These calculated values have been blurred a little, so none is exact

Formula & Symmetry & Case & Method & Remark & E$_{b}$ (positive if bound) for Fermi level at the host's own trapped hole's level [eV] \\
\hline
HfO2 & Pca21 & Al on Hf's site next to Al on Hf's site & approximate HSE06 hybrid DFT & the host may rearrange around Al_Hf–Al_Hf(0); the host may rearrange around Al_Hf(+1) & 1.11 \\